# A fitted model's guesses for materials that may not exist

1. Si14Os3Ir15 (P2), (22-1) surface: ML-r2SCAN meta-GGA adsorption energy of F by r2SCAN -1.2 eV
2. FeRh6In3 (P21/m), (110) surface: an ML model of the study of adsorption in HSE06+D4 (starting from r2SCAN's structures) adsorption energy of OH by HSE06+D4 -0.2 eV